However they are worded, all statements below give machine-learned estimates of the named method's results, not calculations or measurements. Some random noise has been added.

Here the work of separation for an overlayer of La (111) on CrB-structured TaB (111) with Cl at an areal density of 2.0 nm^-2 at the buried interface (remark: not checked against measurements) is given by estimated DFT-r2SCAN as 2.67 J m⁻².
Our estimated r2SCAN+rVV10 estimate of the work of adhesion (energy per area to part the interface into relaxed surfaces, leaving the impurity where the energy is lower) for an overlayer of Pd (111) on rock salt-structured BaO (001) with 7.0e14 S atoms per square centimetre at the buried interface (remark: this method failed a lab check: a work of adhesion's change between two substrates) is about 0.8 J m⁻².
With exchange and correlation described by estimated DFT-r2SCAN, the relaxed adhesion energy (work per area to split the interface, minimized over which surface keeps the impurity) for the Au (111)/C40-structured NbSi2 (11-21) interface with S at a coverage of 0.19 ML (remark: not checked against measurements) is 1.09 J m⁻².
Estimated separation energy per unit area (after relaxation, impurity kept on the side that minimizes the energy) for Ag (001) on Ta-terminated 211 MAX-structured Ta2AlC (0001) with 5.1e14 atoms/cm² of N trapped beneath the film (remark: not checked against measurements) (estimated DFT-r2SCAN): 1.5 J m⁻².
The film-substrate work of separation (including relaxation, with the impurity remaining on the surface where it is more stable) obtained with estimated DFT-r2SCAN for a film of CuZn (110) on ζ-Fe2N-structured Mo2C (111) with 9.5e14 atoms/cm² of F at the interface (remark: not checked against measurements) is about 0.4 J m⁻².
This section concerns an overlayer of Sn (100) on B-terminated aluminium diboride-structured ZrB2 (0001) with 3.5e14 atoms/cm² of Cl at the buried interface (remark: this method has passed no lab check, and failed one on pairs that react), whose relaxed adhesion energy (work per area to split the interface, minimized over which surface keeps the impurity) in estimated r2SCAN+rVV10 is about 1.48 J m⁻².
Next is β-YF3-structured YF3 (010) coated with Nb (110), with 13.3 atoms/nm² of Si at the boundary (remark: not checked against measurements), where estimated DFT-r2SCAN puts the relaxed work of separation at 0.21 J m⁻².
In the estimated DFT-r2SCAN description of TiN (001) on FeSi-structured CoSi (110) with O at a coverage of 0.42 ML where the two meet (remark: not checked against measurements), the relaxed work of separation (impurity left on the energetically preferred surface) is about 1.1 J m⁻².
The estimated r2SCAN+rVV10 prediction for the relaxed work of separation of the Ni (111)/rhombohedral trifluoride-structured AlF3 (11-20) interface after the addition of 1.2e15 S atoms per square centimetre (remark: this method failed a lab check: a work of adhesion's change between two substrates) is 0.29 J m⁻².
